crystal & symmetry & system & theory & remark & charge-state transition level (+/0) referenced to the VBM [eV] \\
\hline
Sr3Nd2V4O16 & Cm & interstitial V & ML-r2SCAN with HSE06 band edges & further charges may be stable; 4f levels left out & 3.66 \\
monoclinic VAgO$_{3}$ & Cm, No. 8 & Cl$_{O}$ & ML-r2SCAN with HSE06 band edges & further charges may be stable & 1.37 \\